Calculated results with some random noise added

crystal, space group, case, method, remark, result
ZnO, -, V_{Zn}–Mg_{Zn} complex, approximate hybrid DFT (HSE06), -, transition level above valence band (-1/-2) 1.57 eV
monoclinic HfO2, P21/c, Sr on Hf's site next to a vacancy of O, approximate hybrid DFT (HSE06), -, transition level above valence band (-1/-2) 4.9 eV
cubic In2O3, -, Ga_{In} center, approximate hybrid DFT (HSE06), -, transition level above valence band (+1/0) 0.68 eV
ordered Hf0.5Zr0.5O2, Pc, "Sr_{Hf}–Al_{Zr} complex, an ordered alloy", approximate hybrid DFT (HSE06), the host may rearrange around Al_Zr–Sr_Hf(0); the host may rearrange around Al_Zr–Sr_Hf(-1), transition level above valence band (0/-1) 1.15 eV
alpha-quartz SiO2, P3221, S_{O}–C_{Si} complex, approximate hybrid DFT (HSE06), C_Si–S_O can rearrange into a lower defect; the host may rearrange around C_Si–S_O(+2), transition level above valence band (+2/+1) 1.14 eV
alpha-CaF2, -, F_{i}–O_{F} complex, approximate hybrid DFT (HSE06), O_F–F_i(+2) has rearranged away from the named sites; O_F–F_i(+1) has rearranged away from the named sites, transition level above valence band (+2/+1) 0.47 eV
rhombohedral LaAlO3, R-3c, Mg on Al's site next to a vacancy of O, approximate hybrid DFT (HSE06), -, transition level above valence band (+1/0) 3.22 eV
InGaZnO4, P2/m, "N on O's site next to N on O's site, an ordered alloy", approximate hybrid DFT (HSE06), -, transition level above valence band (+1/-1) 2.07 eV
3C-SiC, F-43m, H_{i}–N_{C} complex, approximate hybrid DFT (HSE06), -, transition level above valence band (+2/0) 1.21 eV
wurtzite AlN, P63mc, O on N's site next to a vacancy of N, approximate hybrid DFT (HSE06), -, transition level above valence band (+2/+1) 3.15 eV
alpha-Al2O3, R-3c, N_{O}–C_{O} complex, approximate hybrid DFT (HSE06), -, transition level above valence band (-2/-3) 5.21 eV
h-BN, P63/mmc, H_{i} center, approximate hybrid DFT (HSE06), -, transition level above valence band (+1/-1) 2.84 eV
hexagonal La2O3, P-3m1, Sr_{La}–Hf_{La} complex, approximate hybrid DFT (HSE06), -, transition level above valence band (-1/-2) 5.46 eV
cuprite Cu2O, -, Zn_{Cu}–Zn_{Cu} complex, approximate hybrid DFT (HSE06), the host may rearrange around Zn_Cu–Zn_Cu(-1), transition level above valence band (0/-1) 1.98 eV
m-ZrO2, -, La_{Zr}–La_{Zr} complex, approximate hybrid DFT (HSE06), the host may rearrange around La_Zr–La_Zr(0), transition level above valence band (0/-2) 1.57 eV
GaN, -, Li_{Ga}–C_{Ga} complex, approximate hybrid DFT (HSE06), -, transition level above valence band (0/-1) 1.33 eV